Rough figures, taken from calculations and perturbed at random

polar orthorhombic HfO2 [Pca21], Ta_Hf–N_O pair; approximate HSE (remark: the host may rearrange around N_O–Ta_Hf(+6); N_O–Ta_Hf(+6) may not be converged; the host may rearrange around N_O(+5); N_O(+5) may not be converged); binding energy ((N_O-Ta_Hf)⁺⁶ formed from N_O⁺⁵ + Ta_Hf⁺¹, positive means attraction) -0.17 eV
BN [F-43m], interstitial Pt (Pt_i) diffusion, zinc-blende, neutral; approximate r²SCAN; E_mig for 3D diffusion 3.97 eV
hexagonal La2O3 [P-3m1], Al on La's site next to Si on La's site; approximate HSE; charge-state transition level (−1/+1) under the CBM 0.99 eV
cubic Y2O3 [Ia-3], interstitial H next to interstitial O; approximate HSE; charge-state transition level (−3/−1) referenced to the VBM 3.74 eV